| Formula | Space group | System | Functional | VBM depth below vacuum [eV] |
|---|---|---|---|---|
| trigonal Zn₂CaN₂(112̄0) surface | P3̄m1, #164 | from the bulk band edges | ML-DFT-r2SCAN | 3.73 |